Estimates, from a fitted model

Columns: ML-estimated band gap [eV]; ML-estimated thermal conductivity [W m⁻¹ K⁻¹]; ML-estimated modulus of compression [gigapascals]; ML-estimated characteristic Debye temperature [K]
Al0.71In0.29N | 3.8, 20, 179, 667
Ce3Sb2Se5I5 | 1.4, 0.57, 26.0, 156
Sr3Se3S8Cl | 2.3, 0.9, 31.6, 232
tetragonal La2HoSe4Cl (P4/mmm) | 1.8, 1.0, 62, 239
AlHO | 5.9, 13, 68, 698
EuTl4P2S8 | 2.1, 0.52, 24.4, 160
Tl2Te2.99S0.01 | 0.61, 0.43, 22.0, 113
Al0.93Eu0.07H3O3 | 5.3, 4.8, 62, 651
LuTa2NO5 | 2.6, 2.5, 198, 415
K0.95Rb0.05B3P2S10 | 3.5, 1.9, 17.5, 249
In2ZnO4 | 3.1, 12, 168, 431
CsEuAs4O12 | 3.2, 2.9, 51, 311
Ba2InSe5As | 2.0, 0.58, 39.7, 197
trigonal Si2Se3 (P-31c) | 2.5, 3.6, 22.1, 188
Rb0.9Cs0.1YZnSe3 | 2.5, 1.1, 28.0, 196
Fe4CoCu3Se8 | 0.29, 4.0, 51, 234
As0.99Cu0.01S | 2.2, 1.7, 10.7, 169
Zn0.9785Cu1.99Sn0.99Hg0.0515Se4 | 0.9, 2.7, 61, 243
Na5Y3InGa3Te13 | 1.3, 0.66, 26.1, 172
Y2SnTe4 | 0.62, 1.0, 40.3, 195
AgAlCd3S5 | 2.5, 1.0, 60, 230
Ba3ZnNb2S9 | 1.5, 0.63, 58, 264
BiRhO | 0.53, 6.0, 145, 272
CsTe2Ag3 | 0.9, 0.24, 28.0, 130